All results below come from a machine-learned surrogate that estimates what the named method would give; none is a calculation or measurement. Some random noise has been added.

Modelling TaN(001) (rock salt structure) coated with Ir(111), with chlorine impurities at 1.2e15 cm⁻² at the boundary (remark: not checked against measurements) with ML-r²SCAN, one finds that the relaxed work of separation (impurity left on the energetically preferred surface) is about 0.52 J/m2.
The short answer is that the ML-r²SCAN+rVV10 film-substrate work of separation (including relaxation, with the impurity remaining on the surface where it is more stable) for Pd(111) on TiN(001) (rock salt structure) with 0.20 ML of hydrogen between them (remark: this method has passed no lab check, and failed one on pairs that react) is about 2.3 J/m2.
Modelling the interface between Pd(111) and In₂O₃(11-20) (corundum structure) containing boron impurities at 1.3e15 cm⁻² (remark: this method failed a lab check: a work of adhesion's change between two substrates) with ML-r²SCAN+rVV10, one finds that the relaxed adhesion energy (work per area to split the interface, minimized over which surface keeps the impurity) is about 2.0 J/m2.
For the Cu(001)/HfO₂(110) (polar orthorhombic hafnia structure) interface after the addition of a sheet density of 5.5e14 aluminum atoms per cm² (remark: not checked against measurements), the interfacial work of separation (both surfaces relaxed, impurity retained by the one that binds it more strongly) expected from ML-r²SCAN is 2.5 J/m2.
As for the Mo(110)/KCl(001) (rock salt structure) interface after the addition of 9.8e14 atoms/cm² of carbon (remark: not checked against measurements), the interfacial work of separation with ML-r²SCAN comes out at about 0.30 J/m2.
Next is the TiN(001)/MoSi₂(001) (molybdenum disilicide structure) interface with 14.7 aluminum atoms per square nanometre (remark: not checked against measurements), where ML-r²SCAN puts the relaxed interfacial work of separation at about 0.7 J/m2.
The interfacial work of separation that ML-r²SCAN+rVV10 assigns to Zr-terminated ZrB₂(0001) (aluminium diboride structure) coated with Ba(110), with fluorine at a dose of 9.6e14 cm^-2 at the boundary (remark: this method has passed no lab check, and failed one on pairs that react) is 1.04 J/m2.
Turning to a film of K(110) on MgO(110) (rock salt structure) with a sheet density of 1.2e15 chlorine atoms per cm² at the interface (remark: this method failed a lab check: a work of adhesion's change between two substrates), the ML-r²SCAN+rVV10 relaxed separation work amounts to about 0.2 J/m2.
Here the work of separation for the Ta(110)/Ti-terminated Ti₂AlN(0001) (211 MAX structure) interface with chlorine at 3.9 atoms per nm² (remark: this method has passed no lab check, and failed one on pairs that react) is given by ML-r²SCAN+rVV10 as 2.06 J/m2.
Note on Nb₂C(01-11) (anti-CdI2 structure) covered first with nitrogen at a dose of 1.1e15 cm^-2 and then with Ir(001) (remark: not checked against measurements): separation energy per unit area (after relaxation, impurity kept on the side that minimizes the energy) with ML-r²SCAN is 2.09 J/m2.
For reference, the ML-r²SCAN+rVV10 work of separation after relaxation for Tl(0001) on Ti₂N(110) (anti-rutile structure) with nitrogen at a dose of 1.1e15 cm^-2 between them (remark: this method has passed no lab check, and failed one on pairs that react) is 0.4 J/m2.
At the ML-r²SCAN+rVV10 level, the interfacial work of separation for Ni(001)/MgO(001) (rock salt structure) with titanium at a coverage of 1/3 ML between film and substrate (remark: this method failed a lab check: a work of adhesion's change between two substrates) is 1.3 J/m2.
Turning to Ru(0001) on Ta₂C(01-12) (anti-CdI2 structure) with 0.64 ML of hydrogen where the two meet (remark: this method has passed no lab check, and failed one on pairs that react), the ML-r²SCAN+rVV10 relaxed film-substrate work of separation amounts to 3.5 J/m2.
Here the relaxed work of separation for Mo-terminated MoB₂(0001) (rhombohedral MoB₂ structure) coated with Bi(0001), with 1.2e15 atoms/cm² of boron at the boundary (remark: not checked against measurements) is given by ML-r²SCAN as 1.3 J/m2.
According to ML-r²SCAN, the work of adhesion (energy per area to part the interface into relaxed surfaces, leaving the impurity where the energy is lower) for Pd(001) on Al₂O₃(11-20) (corundum structure) with 5.6 atoms of nitrogen per square nanometre trapped beneath the film (remark: not checked against measurements) equals 0.17 J/m2.
Q: What is the ML-r²SCAN+rVV10 work of separation after relaxation for Bi(0001) on Ti-terminated Ti₂AlN(0001) (211 MAX structure) with nitrogen at a dose of 7.4e14 cm^-2 where the two meet (remark: this method has passed no lab check, and failed one on pairs that react)? A: about 0.8 J/m2.
The relaxed film-substrate work of separation obtained with ML-r²SCAN for LaScO₃(001) (orthorhombic perovskite structure) covered first with an amount of manganese equivalent to 0.45 ML and then with Ag(111) (remark: not checked against measurements) is 1.2 J/m2.
Our ML-r²SCAN estimate of the relaxed film-substrate work of separation for WSi₂(001) (molybdenum disilicide structure) coated with Cu(111), with 1.3e15 atoms/cm² of fluorine at the boundary (remark: not checked against measurements) is about 0.1 J/m2.
